Predictions of a model fitted to DFT for real and hypothetical materials.

[ML-r2SCAN] Ag3Sn on Si(001): interfacial energy σ = 0.9 J/m²
[ML-r2SCAN] GdB6/AlGaN2(10-10) Schottky junction: interfacial energy σ = 1.5 J/m²
[ML-r2SCAN] TiN on InAlP2(001): interfacial energy σ = 1.5 J/m²
[ML-r2SCAN] Ag/AlN(10-10) Schottky junction: interfacial energy σ = 2.3 J/m²
[ML-r2SCAN] Li/α-Ga2O3(11-20) Schottky junction: interfacial energy σ = -6.7 J/m²
[ML-r2SCAN] CuGa2/Ga2AsSb(110) Schottky junction: interfacial energy σ = 0.6 J/m²
[ML-r2SCAN] Pd/In2AsP(110) Schottky junction: interfacial energy σ = -1.8 J/m²
[ML-r2SCAN] TiH2/AlGaN2(10-10) Schottky junction: interfacial energy σ = 0.2 J/m²
[ML-r2SCAN] Na/InAs(100) Schottky junction: interfacial energy σ = -0.9 J/m²
[ML-r2SCAN] Er3Si5/CdSe(0001) Schottky junction: interfacial energy σ = -1.0 J/m²
[ML-r2SCAN] Fe/GaP(100) Schottky junction: interfacial energy σ = 3.2 J/m²
[ML-r2SCAN] Mg5Ga2/AlN(10-10) Schottky junction: interfacial energy σ = 1.6 J/m²
[ML-r2SCAN] YPt3/AlGaN2(10-10) Schottky junction: interfacial energy σ = 1.1 J/m²
[ML-r2SCAN] Mo3Si/Ga2AsSb(110) Schottky junction: interfacial energy σ = 1.5 J/m²
[ML-r2SCAN] LaS/GaP(110) Schottky junction: interfacial energy σ = 0.7 J/m²
[ML-r2SCAN] WNi4/β-Ga2O3(010) Schottky junction: interfacial energy σ = 2.1 J/m²
[ML-r2SCAN] ZrSi2 on AlN(10-10): interfacial energy σ = 1.8 J/m²
[ML-r2SCAN] HfNi2Si2 on InAlAs2(001): interfacial energy σ = 1.0 J/m²
[ML-r2SCAN] ScNiSi/BeTe(001) Schottky junction: interfacial energy σ = 0.4 J/m²
[ML-r2SCAN] PdSi/AlN(0001) Schottky junction: interfacial energy σ = 1.7 J/m²
[ML-r2SCAN] Y2C/AlGaN2(0001) Schottky junction: interfacial energy σ = -1.0 J/m²
[ML-r2SCAN] NbIr3/ZnO(0001) Schottky junction: interfacial energy σ = 1.3 J/m²
[ML-r2SCAN] Zr2Si/H-terminated diamond(111) Schottky junction: interfacial energy σ = 1.0 J/m²
[ML-r2SCAN] ScAu/InP(100) Schottky junction: interfacial energy σ = -0.3 J/m²
[ML-r2SCAN] LaSi/CdSe(10-10) Schottky junction: interfacial energy σ = -1.4 J/m²
[ML-r2SCAN] NiSb/6H-SiC(0001) Schottky junction: interfacial energy σ = 1.6 J/m²
[ML-r2SCAN] VH2/c-BN(110) Schottky junction: interfacial energy σ = 3.1 J/m²
[ML-r2SCAN] LaPt2/AlAs(001) Schottky junction: interfacial energy σ = 0.2 J/m²
[ML-r2SCAN] NiZn/AlAs(001) Schottky junction: interfacial energy σ = 1.0 J/m²
[ML-r2SCAN] PdSn4/CdS(10-10) Schottky junction: interfacial energy σ = 0.5 J/m²
[ML-r2SCAN] Rh2Sb on 4H-SiC(0001): interfacial energy σ = 0.8 J/m²
[ML-r2SCAN] Pt7Cu/Ga2AsP(001) Schottky junction: interfacial energy σ = -0.3 J/m²